Estimated by a model fitted to DFT

{"formula": "Ir(001) deposited on rhombohedral oxyfluoride-structured YOF(0001)", "xc": "estimated r²SCAN+rVV10", "remark": "this method failed a lab check: a work of adhesion's change between two substrates", "interfacial cleavage energy [J/m^2]": 0.56}
{"formula": "hexagonal Mg(10-10)/orthorhombic ZnGeN2(100) interface", "xc": "estimated r²SCAN+rVV10", "remark": "this method failed a lab check: work of separation", "work of separation (WoS) [J/m^2]": 2.33}
{"formula": "rhombohedral LaCuO3(11-20)/tetragonal CoPt(100) interface", "xc": "estimated r²SCAN+rVV10", "work of separation (WoS) [J/m^2]": 3.18}
{"formula": "β-WP2(111)/orthorhombic HfSi(001) interface", "xc": "estimated r²SCAN+rVV10", "work of separation (WoS) [J/m^2]": 2.59}
{"formula": "Pb(111) deposited on HfO2(001) (baddeleyite type)", "xc": "estimated r²SCAN+rVV10", "remark": "this method failed a lab check: a work of adhesion's change between two substrates", "interfacial cleavage energy [J/m^2]": 0.53}
{"formula": "P42/mnm CrO2(101) on Cmcm Pd3Te2(021)", "xc": "estimated r²SCAN+rVV10", "work of separation (WoS) [J/m^2]": 1.16}
{"formula": "fluorite-type PtIn2(111)/trigonal CaMg2N2(0001) interface", "xc": "estimated r²SCAN+rVV10", "remark": "this method failed a lab check: work of separation", "work of separation (WoS) [J/m^2]": 1.05}
{"formula": "rutile IrO2(101)/zircon-type CaCrO4(110) interface", "xc": "estimated r²SCAN+rVV10", "remark": "this method failed a lab check: work of separation", "work of separation (WoS) [J/m^2]": 1.54}
{"formula": "Co(0001) deposited on orthorhombic perovskite-structured LaInO3(001)", "xc": "estimated r²SCAN+rVV10", "remark": "this method failed a lab check: a work of adhesion's change between two substrates", "interfacial cleavage energy [J/m^2]": 1.81}
{"formula": "rhombohedral B13C2(0001)/rhombohedral Y2C(0001) interface", "xc": "estimated r²SCAN+rVV10", "work of separation (WoS) [J/m^2]": 3.74}
{"formula": "orthorhombic TcP3(100)/4H SiC(0001)B interface", "xc": "estimated r²SCAN+rVV10", "work of separation (WoS) [J/m^2]": 3.63}
{"formula": "AlB2-type ThNi2(10-10)/cubic Cu3TaS4(110) interface", "xc": "estimated r²SCAN+rVV10", "remark": "this method failed a lab check: work of separation", "work of separation (WoS) [J/m^2]": 1.87}
{"formula": "tetragonal CsN3(110)/tetragonal Th2N2Te(101) interface", "xc": "estimated r²SCAN+rVV10", "work of separation (WoS) [J/m^2]": 0.58}
{"formula": "P4/mmm CuAu(110) on C2/m Ta2Te3(20-1)", "xc": "estimated r²SCAN+rVV10", "work of separation (WoS) [J/m^2]": 1}
{"formula": "pyrite-type CuS2(100)/cubic SrHg(110) interface", "xc": "estimated r²SCAN+rVV10", "work of separation (WoS) [J/m^2]": 1.87}
{"formula": "α-Pt2Si(100)/orthorhombic SrZrO3(001) interface", "xc": "estimated r²SCAN+rVV10", "remark": "this method failed a lab check: work of separation", "work of separation (WoS) [J/m^2]": 1.37}
{"formula": "Im-3m Mo(110) on Fm-3m GeTe(110)", "xc": "estimated r²SCAN+rVV10", "remark": "this method failed a lab check: work of separation", "work of separation (WoS) [J/m^2]": 2.53}
{"formula": "chalcopyrite MgGeAs2(100)/cubic CaS(100) interface", "xc": "estimated r²SCAN+rVV10", "work of separation (WoS) [J/m^2]": 0.74}
{"formula": "cubic IrP3(100)/cubic CaSe(100) interface", "xc": "estimated r²SCAN+rVV10", "work of separation (WoS) [J/m^2]": 0.5}
{"formula": "tetragonal CoSn2(100)/hexagonal CdS(10-10) interface", "xc": "estimated r²SCAN+rVV10", "remark": "this method failed a lab check: work of separation", "work of separation (WoS) [J/m^2]": 0.67}
{"formula": "Pbcn Mo2C(010) on Pcca BiGaO3(100)", "xc": "estimated r²SCAN+rVV10", "remark": "this method failed a lab check: work of separation", "work of separation (WoS) [J/m^2]": 2.63}
{"formula": "Pm-3n Cr3Si(100) on Fd-3m YPt2(110)", "xc": "estimated r²SCAN+rVV10", "work of separation (WoS) [J/m^2]": 3.72}
{"formula": "Cmce Ga(100) on Fm-3m BaF2(110)", "xc": "estimated r²SCAN+rVV10", "remark": "this method failed a lab check: work of separation", "work of separation (WoS) [J/m^2]": 0.38}
{"formula": "cubic YPt3(100)/monoclinic ZrTe3(001) interface", "xc": "estimated r²SCAN+rVV10", "work of separation (WoS) [J/m^2]": 1.67}